Machine-learning estimates for known or invented materials (not calculations):

Sr₃Al₂P₄ (space group #15), Mg substitutional on Al, in the growth that favours it most; ML-r2SCAN with HSE06 band edges (remark: further charges may be stable); E_form (EF at midgap) 0.22 eV
TiNi₂Ga contact on AlGaN₂ (10-10); ML-r2SCAN with HSE06 band edges (remark: this method failed a lab check); ΦBn 1.61 eV
NiCl₂ (space group #14), at 300 K; ML-r2SCAN+rVV10; lattice thermal conductivity κ_pure of isotopically pure material 6.8 W/m-K
amorphous Ti40Si30Ge30 oxide; ML-r2SCAN meta-GGA (remark: a learned potential made the glass); static k value 8.7